Learned estimates of DFT results for possibly hypothetical materials

InAs/Ga0.3125In0.6875Sb heterojunction, pseudomorphic on InSb(110) by ML-HSE06 with spin–orbit coupling (remark: this method failed a lab check) => conduction band offset ΔEc (positive if lower in InAs) 0.81 eV
In0.375Ga0.625As0.3125P0.6875/AlP0.5625As0.4375 heterojunction, pseudomorphic on InP(001) by ML-HSE06 with spin–orbit coupling (remark: this method failed a lab check) => conduction band offset ΔEc (positive if lower in In0.375Ga0.625As0.3125P0.6875) 0.03 eV
Ge0.5625Si0.4375/Si0.75Ge0.125Sn0.125 heterojunction, pseudomorphic on Si(001) by ML-HSE06 with spin–orbit coupling (remark: this method failed a lab check) => conduction band offset ΔEc (positive if lower in Si0.4375Ge0.5625) -0.20 eV
AlP/Ga0.75Al0.25P heterojunction, pseudomorphic on AlP(110) by ML-HSE06 with spin–orbit coupling (remark: this method failed a lab check) => conduction band offset ΔEc (positive if lower in AlP) 0.46 eV
GaSb/GaAs heterojunction, pseudomorphic on GaAs(001) by ML-HSE06 with spin–orbit coupling (remark: this method failed a lab check) => conduction band offset ΔEc (positive if lower in GaSb) -0.17 eV
InAs/In0.25Al0.75As0.25Sb0.75 on In0.1875Ga0.8125Sb(110) by ML-HSE06 with spin–orbit coupling (remark: this method failed a lab check) => conduction band offset ΔEc (positive if lower in InAs) 1.41 eV
Cd0.75Zn0.25Se/Cd0.9375Zn0.0625Se heterojunction, pseudomorphic on ZnTe(001) by ML-HSE06 with spin–orbit coupling (remark: this method failed a lab check) => conduction band offset ΔEc (positive if lower in Zn0.25Cd0.75Se) -0.10 eV
Ga0.8125Al0.1875N/In0.6875Al0.3125N heterojunction, pseudomorphic on GaN(0001) by ML-HSE06 with spin–orbit coupling (remark: this method failed a lab check) => conduction band offset ΔEc (positive if lower in Al0.1875Ga0.8125N) -1.15 eV
Ga0.9375In0.0625As/AlSb0.1875As0.8125 heterojunction, pseudomorphic on GaAs(001) by ML-HSE06 with spin–orbit coupling (remark: this method failed a lab check) => conduction band offset ΔEc (positive if lower in In0.0625Ga0.9375As) 0.11 eV
AlP/Al0.0625Ga0.9375As on In0.375Al0.625As(001) by ML-HSE06 with spin–orbit coupling (remark: this method failed a lab check) => conduction band offset ΔEc (positive if lower in AlP) 0.15 eV
GaAs0.8125P0.1875/Al0.375Ga0.625As on In0.6875Al0.3125P(001) by ML-HSE06 with spin–orbit coupling (remark: this method failed a lab check) => conduction band offset ΔEc (positive if lower in GaAs0.8125P0.1875) 0.22 eV
Ga0.75Al0.25P/In0.0625Al0.625Ga0.3125As0.1875Sb0.8125 heterojunction, pseudomorphic on InP(001) by ML-HSE06 with spin–orbit coupling (remark: this method failed a lab check) => conduction band offset ΔEc (positive if lower in Al0.25Ga0.75P) 0.61 eV